Learned estimates of DFT results for materials that may not exist (not calculations):

Pd₂RbTe₃ in R3̄m, no. 166; ML-r2SCAN; optical dielectric constant: 13.5
FeAg₂Cl₅ in Immm, no. 71; ML-r2SCAN+U (remark: without LO-TO splitting); highest phonon wavenumber at q = 0 (without LO–TO splitting): 317 cm⁻¹
Sc₆KCsTe₉ in I4/m, no. 87; ML-r2SCAN+rVV10 (remark: without LO-TO splitting); highest phonon wavenumber at q = 0 (without LO–TO splitting): 242 cm⁻¹
In(101) on a berlinite-type GaPO₄(011̄2) substrate; ML-r2SCAN+rVV10 with HSE06 band edges; Φ_Bn: 2.28 eV
Ti₃LaSr₂O₉ in P3̄c1, no. 165; ML-r2SCAN; estimated E_gap: 0.00 eV
Au₄CuTa in Cmmm, no. 65; ML-r2SCAN; formation energy per atom: -0.03 eV atom⁻¹
AlMg₄Sr₂Si₃ in P4̄m2, no. 115; ML-r2SCAN; modulus of elasticity in shear: 34.7 GPa
Pb(111) on a B-terminated aluminium diboride-type ZrB₂(0001) substrate; ML-r2SCAN+rVV10 (remark: this method failed a lab check); interfacial cleavage energy: 2.22 J/m^2
CuLaSrTe₃ in P2₁/m, no. 11; ML-r2SCAN+rVV10; effective mass of holes: 0.90 m_e
MnPtS4 in Imma, Sb on S's site; ML-r2SCAN+rVV10 with HSE06 band edges (remark: further charges may be stable); (0/-) charge transition level above the VBM: 0.63 eV
GaNi₇P₂ in I4/mmm, no. 139, nickel interstitial migration, path: the easiest; ML-r2SCAN on a learned potential's paths; migration barrier: 0.47 eV
amorphous Ge-Al-Ti-O (cation ratio Ge:Al:Ti = 89:8:3); ML-r2SCAN (remark: a learned potential made the glass); estimated band gap (tail states included): 3.73 eV
V₄Ag₂O₁₁ in Cc, no. 9; ML-r2SCAN; ε_s: 46.3
In0.25Ga0.75P/GaAs on GaP(001); ML-HSE06 + spin-orbit coupling (remark: this method failed a lab check); valence band lineup (In₀.₂₅Ga₀.₇₅P measured from GaAs): -0.58 eV
Fe-Sn-Zn glass (19 at.% Sn and 16 at.% Zn, balance Fe); ML-r2SCAN (remark: a learned potential made the glass; the modulus is about 15% above a fully relaxed glass's); E: 97 GPa
Cr₈MnCd₃S₁₆ in P6₃mc, no. 186; ML-HSE06; estimated E_gap: 1.97 eV
Ni₃Ge(110) [Pm3̄m]/ZrO₂(110) [Fm3̄m]; ML-r2SCAN+rVV10 (remark: this method failed a lab check); work of separation (WoS): 2.56 J/m^2
amorphous Te-Sb-Se (39 at.% Sb and 11 at.% Se, balance Te); ML-r2SCAN+rVV10 (remark: a learned potential made the glass); E: 20.3 GPa
CuZn(110) on LaGaO3(010) (orthorhombic perovskite structure); ML-r2SCAN+rVV10 (remark: this method failed a lab check); interfacial cleavage energy: 1.97 J/m^2
Cu₃Mg (101̄2) in P6₃/mmc, no. 194; ML-r2SCAN; E_vac − E_F: 4.05 eV
NbRh₃ deposited on α-Ga₂O₃(0001); ML-r2SCAN; interfacial energy per unit area (γ_int): 1.64 J/m^2
amorphous S-Te-As (29 at.% Te and 13 at.% As, balance S); ML-r2SCAN+rVV10 (remark: a learned potential made the glass); dens.: 3.73 g/cm³
La0.5Bi0.5ScO3/PbTiO3 on SrTiO3(001); an ML model of a dielectric-dependent hybrid + spin-orbit coupling (remark: this method failed a lab check); valence band lineup (La₀.₅Bi₀.₅ScO₃ measured from PbTiO₃): -0.14 eV
Hg₂Mg₂OS₃ in C2, no. 5; ML-HSEsol (remark: without LO-TO splitting); highest phonon wavenumber at q = 0 (without LO–TO splitting): 497 cm⁻¹